# Neural-network predictions for possibly hypothetical materials

Task: estimate the ML-r2SCAN+rVV10 result for a lead(100) contact to monolayer MoSSe (S side down).
Answer: energy per unit area to separate the interface into unrelaxed slabs 0.4 J m⁻²

Task: estimate the ML-DFT (r2SCAN) result for LuCo7F24 in Pnna.
Answer: static ε_r 8

Task: estimate the ML-DFT (r2SCAN) result for a-Ge4Sb44Si32Te20 (remark: a learned potential made the glass).
Answer: static k value 26

Task: estimate the ML model of a dielectric-dependent hybrid + SOC result for Pb0.5Sr0.5HfO3/SrSn0.75Hf0.25O3, coherently strained to (001)-oriented SrZr0.75Hf0.25O3 (remark: this method failed a lab check).
Answer: valence band discontinuity ΔE_v (positive if higher in the first layer) 1.3 eV

Q: What does ML-r2SCAN+U give for CaLaFeTiO6 in Pc (remark: without LO-TO splitting)?
A: The maximum zone-center phonon frequency (no LO-TO splitting) is 753 cm^-1.

Task: estimate the ML-r2SCAN+U result for Ta3V13Cr3Cu6O47 in R-3c.
Answer: compression modulus 173 GPa

Q: What does ML-DFT (r2SCAN) give for a crystalline Hf3WN4/amorphous hafnium oxide gate stack (remark: a learned potential made the glass; this method failed a lab check)?
A: The metal gate effective work function is 4.4 eV.

Q: What does ML-r2SCAN, quasi-harmonic to first order give for Y3Pd2Au9 in Immm?
A: The direction-averaged linear expansion coefficient α_L(300 K) computed with the r2SCAN functional is 15 ppm/K.

Task: estimate the ML-DFT (r2SCAN) result for NaIn(CO3)2(10-14) in R-3.
Answer: γ_surf 0.5 J m⁻²

Task: estimate the ML-r2SCAN+rVV10 result for amorphous Ni73Ba27 oxynitride with 12% N (remark: a learned potential made the glass).
Answer: per-atom formation energy -1.6 eV atom⁻¹

Q: What does an ML model of a dielectric-dependent hybrid + SOC give for PbTi0.5Sn0.5O3/Sr0.5Pb0.5Zr0.5Sn0.5O3, coherently strained to (001)-oriented KNbO3 (remark: this method failed a lab check)?
A: The valence band discontinuity ΔE_v (positive if higher in the first layer) is 0.2 eV.

Task: estimate the ML-DFT (r2SCAN) result for the (10-12) surface of Mn2MoN in P63/mmc.
Answer: work function φ 4.0 eV